crystal & functional & remark & estimated Tauc-plot optical bandgap [eV] \\
\hline
amorphous Sn82Zr18 oxide & ML-r²SCAN with HSE06's shift & a learned potential made the glass; this method failed a lab check & 2.8 \\
Si0.67B0.3Zr0.03O0.653N0.798 glass & ML-r²SCAN with HSE06's shift & a learned potential made the glass; this method failed a lab check & 4.2 \\
53Al2O3·42B2O3·5Na2O glass & ML-r²SCAN with HSE06's shift & a learned potential made the glass; this method failed a lab check & 6.5 \\
amorphous Zr48C28Pt24 oxide & ML-r²SCAN with HSE06's shift & a learned potential made the glass; this method failed a lab check & 4.3 \\
amorphous Pd58Ba17Hf17Lu8 oxide & ML-r²SCAN with HSE06's shift & a learned potential made the glass; this method failed a lab check & 3.4 \\
amorphous Si85Hf15 oxide & ML-r²SCAN with HSE06's shift & a learned potential made the glass; this method failed a lab check & 6.5 \\
amorphous Sb24Te72Se4 & ML-r²SCAN with HSE06's shift & a learned potential made the glass; this method failed a lab check & 0.5 \\
48.1In2O3·28.1WO3·23.7SiO2 glass & ML-r²SCAN with HSE06's shift & a learned potential made the glass; this method failed a lab check & 3.6 \\
amorphous Ge56Cu36P8 oxide & ML-r²SCAN with HSE06's shift & a learned potential made the glass; this method failed a lab check & 4.1 \\
amorphous Ge15Se59Te26 & ML-r²SCAN with HSE06's shift & a learned potential made the glass; this method failed a lab check & 1.1 \\
73.2ZrO2·9.3La2O3·17.5TiO2 glass & ML-r²SCAN with HSE06's shift & a learned potential made the glass; this method failed a lab check & 4.6 \\
Hf0.63Zr0.21Y0.11Si0.05O1.076N0.579 glass & ML-r²SCAN with HSE06's shift & a learned potential made the glass; this method failed a lab check & 3.5 \\